Output of a DFT surrogate for known or invented materials

Compound; Space group; System; Theory; Remark; Result
I4/mmm NbPd3(112) on Pm-3m KMgF3(100); -; -; ML-r2SCAN+rVV10 with HSE06 band edges; this method failed a lab check; electron barrier 3.8 eV
Li8Zn2As2S3; R-3m, No. 166; (01-18)-oriented surface; ML-r2SCAN+rVV10; -; surface energy 0.6 J/m²